Estimated by a model fitted to DFT

compound & method & remark & work of separation W_sep [J/m2] \\
\hline
Cs2ZrCl6 (110) with a Bi4Si3O12 (110) overlayer & ML-r²SCAN+rVV10 & - & 0.24 \\
Sb2S3 (101) with a KMgF3 (100) overlayer & ML-r²SCAN+rVV10 & - & 0.28 \\
Fm-3m Pt(111) on Cmcm HfSi2(010) & ML-r²SCAN+rVV10 & - & 4.93 \\
BaZnO2 (10-10) with a KBiS2 (11-20) overlayer & ML-r²SCAN+rVV10 & - & 0.77 \\
P63/mmc Ho(10-10) on P-3m1 La2O3(01-11) & ML-r²SCAN+rVV10 & this method failed a lab check: work of separation & 1.47 \\
Y2C3 (110) with a Nb (100) overlayer & ML-r²SCAN+rVV10 & - & 3.25 \\
tetragonal HfO2 (001) with a TaSb2 (10-1) overlayer & ML-r²SCAN+rVV10 & this method failed a lab check: work of separation & 0.4 \\
Ta2C (01−12) (anti-CdI2 structure)–La (111) interface & ML-r²SCAN+rVV10 & this method has passed no lab check, and failed one on pairs that react & 3 \\